Predictions of a model fitted to DFT:

With ML-DFT-r2SCAN, we obtain for amorphous SiO2/HfO2 with an oxide layer of 75% Lu and 25% Pr (remark: a learned potential made the glass; this method failed a lab check; the HfO2 is largely crystalline) a gate threshold voltage shift of -0.337 V.

Calculations on bilayer RuOCl2 with ML-r2SCAN+rVV10 (remark: this method failed a lab check) yield a separation work of 0.270 J/m^2.

Calculations on GaAs(110) with a Ba₃In₂O₆(001) overlayer with ML-r2SCAN+rVV10 with HSE06 band edges yield a barrier height for holes going from the film to the substrate of -1.62 eV.

Calculations on Se₆₇Si₂₈Ga₅ glass with ML-DFT-HSE06 (remark: a learned potential made the glass) yield an estimated band gap excluding tail states of 2.85 eV.

With ML-DFT-r2SCAN, we obtain for Zr₃GeO₈ (P3m1) (remark: without LO-TO splitting) an ω_max(Γ) of 784 cm-1.

With ML-r2SCAN with HSE06 band edges, we obtain for Mn on In's site in NdSmIn2S6 (C2/c) (remark: further charges may be stable; 4f levels left out) a (−/0) acceptor level above the valence band of 1.00 eV.

With an ML model of a dielectric-dependent hybrid + SOC, we obtain for BiAlO3/K0.5Ag0.5TaO3 on GdScO3(001) (remark: this method failed a lab check) a barrier height for electrons going from the first layer to the second layer of 0.44 eV.

With ML-r2SCAN+rVV10, we obtain for BaSiN₂(010) with a NbSi₂(10-11) overlayer (remark: this method failed a lab check) an interface separation energy of 0.71 J/m^2.

With ML-DFT-r2SCAN, we obtain for a crystalline Sc₃Zr gate electrode on a-Al₂O₃, with 4.5 O/nm² at the interface (remark: a learned potential made the glass; this method failed a lab check) an EWF of 3.28 eV.

Calculations on a Pt₃In contact to GaAs(110) with ML-DFT-r2SCAN yield a γ_int of 0.29 J/m^2.

Calculations on Hf and Ti on each other's sites in HfTi4N3 (P63/mmc) (charge: 0) with ML-DFT-r2SCAN yield a total energy change on exchanging the positions of two nearby atoms of 0.14 eV.

With ML-DFT-r2SCAN, we obtain for a Rh₃Te₂ contact to diamond(111) a γ_int of 3.60 J/m^2.

Calculations on BaTi₂B₄Mo₃O₁₅ (P2₁/c) with ML-DFT-HSE06 yield an ε∞ of 4.45.

Calculations on the (001) surface plane of Tm₂Sn₇Te₂P₂Se₃ (C222) with ML-r2SCAN+rVV10 yield a specific surface energy of 0.36 J/m^2.

Calculations on Cr₃Ga₂H₃F₁₂ (P1) (temperature: 300) with ML-DFT-r2SCAN yield a direction-averaged phonon thermal conductivity of the isotopically pure crystal at 300 K from the Boltzmann transport equation with r2SCAN of 4.5 W/m-K.

With ML-r2SCAN+U, we obtain for BeCuRe₂O₈ (P-62c) a CBM effective mass of 3.9 m_e.

With ML-r2SCAN+U, we obtain for K₂Cr(TeO₄)₂·6H₂O (P2₁/c) a ΔHf of -1.34 eV per atom.

Calculations on SnO₂-Ga₂O₃-ZnO-In₂O₃ glass (21.4 mol% ZnO, 15.5 mol% Ga₂O₃ and 3.6 mol% In₂O₃, balance SnO₂) with ML-DFT-r2SCAN (remark: a learned potential made the glass) yield a total dielectric constant (electronic + ionic) of 14.0.

Calculations on Sc₆Mn₃FeReNi (I-4m2) with ML-DFT-r2SCAN yield a ΔHf of -0.09 eV per atom.

With ML-HSE06 + SOC, we obtain for the interface of AlPSb (Sb content 93.75%) with In₀.₃₇₅Al₀.₅₆₂₅Ga₀.₀₆₂₅As, (110) orientation, at the in-plane lattice constant of In₀.₈₇₅Al₀.₁₂₅As (remark: this method failed a lab check) a barrier height for electrons going from the first layer to the second layer of -0.67 eV.

Calculations on Cs4Na4TeAs2 (Immm) with ML-r2SCAN+rVV10 yield a hole effective mass of 1.74 m_e.

Calculations on a Fe substitutional on Mg (FeMg) in rock-salt magnesium oxide with ML-DFT-r2SCAN (remark: further charges may be stable) yield a (0/+) donor level above the valence band of 3.29 eV.

With ML-DFT-r2SCAN, we obtain for the (210) surface of GaAlO2 (Pna21) a specific surface energy of 0.83 J/m^2.

With ML-r2SCANh, we obtain for RbInW₂O₈ (Fddd) a total (electronic + ionic) dielectric constant of 9.2.

With ML-DFT-r2SCAN, we obtain for Ti2AlN on InP(110) a γ_int of -0.61 J/m^2.

Calculations on ordered NiGe₀.₇₅Si₀.₂₅ (P4/mmm) with ML-DFT-PBEsol yield a resistivity ρ at 300 K of 11.3 μΩ·cm.

Calculations on the neutral O vacancy (VO) in SrNb₂O₆ (strontium metaniobate) (C2/m) (O-rich) with ML-DFT-r2SCAN yield a formation enthalpy of 5.82 eV.

Calculations on amorphous SiO₂/HfO₂ with a mixed-oxide dipole layer (75% Na, 25% Te) with ML-DFT-r2SCAN (remark: a learned potential made the glass; this method failed a lab check; the HfO2 is largely crystalline) yield a gate threshold voltage shift of -1.372 V.

Calculations on ordered In₂FeSn₂Te₁.₅S₄.₅ (P-1) with ML-DFT-r2SCAN yield an estimated energy band gap of 0.49 eV.

With an ML model of the study of a defect (r2SCAN, against HSE06's band edges, with one trapped carrier's self-interaction removed), we obtain for a Ca substitutional on In (CaIn) in ordered In₀.₇₅Ga₀.₂₅P (P-43m) (remark: further charges may be stable) a defect formation energy at mid-gap under the most favorable growth conditions of 1.72 eV.

Calculations on the (001) surface plane of Sr₂YPd₃Sb₄ (P-4m2) with ML-DFT-r2SCAN yield a specific surface energy of 0.73 J/m^2.

With an ML model of a dielectric-dependent hybrid + SOC, we obtain for the interface of β-Al₁.₂₅In₀.₂₅Ga₀.₅O₃ with β-Al₁.₂₅In₀.₅Ga₀.₂₅O₃, (010) orientation, at the in-plane lattice constant of β-Al₁.₅Ga₀.₅O₃ (remark: this method failed a lab check) a barrier height for electrons going from the first layer to the second layer of -0.45 eV.